Surrogate-model predictions

crystal; symmetry; system; method; remark; result
monoclinic HfO2; P21/c; complex of Li on the Hf site and Ta at a Hf site; estimated HSE06; -; binding energy (Fermi level at mid-gap) 0.94 eV
2H-WS2; P63/mmc; N on S's site next to Se on S's site; surrogate HSE06; -; charge-conserving binding energy for N_S(0) + Se_S(0) → N_S–Se_S(0) -0.02 eV
4H-SiC; -; Co_i interstitial beside Al on the Si site; surrogate HSE06; -; pair binding energy for a Fermi level at mid-gap 0.78 eV
B3 AlAs; -; Si on Al's site next to Zr on Al's site; ML-estimated HSE06; -; binding energy of the pair in charge state 0 0.48 eV
hexagonal La2O3; -; V_O defect directly beside the C_La substitutional defect; ML-estimated HSE06; shallow levels aren't counted; ε(+5/+4) − E_V 0.17 eV
bixbyite Y2O3; -; nearest-neighbor pair of a K_i interstitial and substitutional La on the Y sublattice; estimated HSE06; -; binding energy of the complex formed via La_Y(0) + K_i(-1) → La_Y–K_i(-1) 0.25 eV
zircon-type ZrSiO4; -; first-neighbour pair formed by the V_O defect and I on the O sublattice; estimated HSE06; -; binding energy for I_O(+1) + v_O(+2) → I_O–v_O(+3) 0.6 eV
HfZrO4; Pc; Mg_Zr substitution next to tungsten on the hafnium site, an ordered alloy; ML-estimated HSE06; shallow levels aren't counted; -1/-2 ionization level above the VBM 3.87 eV
diamond (C); -; bromine replacing a carbon atom next to the carbon vacancy; ML-HSE06; -; stabilization energy of the pair in Br_C(+1) + v_C(0) → Br_C–v_C(+1) 8.76 eV
zinc-blende InP; F-43m; Sr on the In sublattice and Ga occupying one P site side by side; estimated HSE06; -; pair binding energy (Ga_P(0) + Sr_In(-1) → Ga_P–Sr_In(-1)) 0.25 eV
HfSiO4; I41/amd; Re_Hf-Sc_Si pair; ML-HSE06; shallow levels aren't counted; transition level above valence band (+1/0) 2.9 eV
c-BN; -; C on N's site next to Se on N's site; ML-predicted HSE06; -; binding energy of the +1 complex 0.22 eV
rhombohedral LaAlO3; R-3c; Si at an O site beside S replacing an O atom; estimated HSE06; -; Fermi-level-dependent binding energy at the conduction band's bottom 0.42 eV
GaP; F-43m; As interstitial [0], zinc-blende; ML-estimated r2SCAN; -; rate-limiting migration barrier 0.59 eV
wurtzite GaN; -; one Ga atom in an interstitial position as a nearest neighbour of the Ga_i defect; ML-estimated HSE06; -; energy gain upon Ga_i(+1) + Ga_i(+1) + e⁻ → Ga_i–Ga_i(+1) 1 eV
wurtzite AlN; -; nearest-neighbor pair of silicon in place of one aluminum atom and a silver atom occupying an aluminum site; ML-predicted HSE06; -; charge-neutral pair binding energy 5.21 eV
wurtzite ZnO; P63mc; N at a site normally held by O adjacent to P at a site normally held by O; estimated HSE06; shallow levels aren't counted; thermodynamic charge transition level (-1/-2) from the valence band 2.27 eV
bulk 2H-WSe2; -; substitutional Fe on the W site in the first coordination shell of Cl substituting for Se; ML-HSE06; shallow levels aren't counted; transition level above valence band (+1/-1) 0.54 eV
β-Ga2O3; -; complex of a lithium atom occupying a gallium site and a nitrogen atom at an interstitial site; surrogate HSE06; -; binding energy (positive if they attract) (Li_Ga(-1) + N_i(+2) → Li_Ga–N_i(+1)) 2.57 eV
zinc-blende GaAs; -; complex of substitutional Ca on the Ga sublattice and a V_Ga vacancy; ML-HSE06; shallow levels aren't counted; (-1/-2) level measured from the valence band maximum 0.56 eV
silicon; -; diffusing Pt interstitials in charge state +2; estimated r2SCAN; -; long-range migration barrier 0.75 eV
m-ZrO2; -; Ga atom occupying a Zr site paired with interstitial N; ML-estimated HSE06; -; energy released by the reaction Ga_Zr(-1) + N_i(+1) → Ga_Zr–N_i(0) 1.08 eV
rutile GeO2; -; interstitially diffusing Bi, q = +3; surrogate r2SCAN; -; hopping barrier for long-range diffusion 1.86 eV
InGaAs2; P-4m2; migration of interstitial W, ordered zinc-blende, charge +2; ML-predicted r2SCAN; -; rate-limiting migration barrier 1.01 eV